1. Ba9HfTi2Mo3O24(20-25) surface in R3m: ML-r2SCAN IP 4.71 eV